Compound, Functional, Remark, Electron barrier [eV]
monolayer PbI2 on Ir(110), ML-r²SCAN+rVV10 with HSE06 band edges, this method failed a lab check, 0.57
tungsten disulfide monolayer/PdBi2 interface, ML-r²SCAN+rVV10 with HSE06 band edges, this method failed a lab check, 0.34
bismuth oxybromide monolayer/copper(111) interface, ML-r²SCAN+rVV10 with HSE06 band edges, this method failed a lab check, -0.41
palladium disulfide monolayer/graphite interface, ML-r²SCAN+rVV10 with HSE06 band edges, this method failed a lab check, 0.65